Estimates, from a fitted model

Nominal ML-estimated volume per atom of PrH12C6S4BrO2: 14.11 Å³
WSe1.3S0.7 is characterized by a room-temperature ML-estimated volume per atom of 19.3 Å³ per atom.
One useful number: Ba3H8INO2 has an ML-estimated volume per atom of 17.00 Å³.
# room-temperature ML-estimated mean atomic volume for SrLa2CF2
value = '21.0 Å³'
Ta2Cd2S7, ML-estimated atomic volume: 20.8 Å³ (RT)
IIRC the ML-estimated volume per atom V₀ of CaBa2As2HO9 is around 14.67 Å³.
For the model, PdNb2Se4 (C2/m, No. 12) gets an ML-estimated volume per atom of 19.34 Å³/atom.
AsCrO3 displays an ML-estimated atomic volume of 14.53 Å³.
Does anyone have the ML-estimated mean atomic volume of FeH12N8O20Pd handy?
It's 11.1 Å³.
As discussed, the ML-estimated average volume per atom of Hg2Na2O12Se3 (P21/c, No. 14) is 15.15 Å³.
Update: TiFe0.98Ru0.02 ML-estimated atomic volume is 13.69 Å³ per atom.
<!-- Ga4As2O11 (P-1, No. 2) ML-estimated atomic volume Ω: 11.0 Å³ -->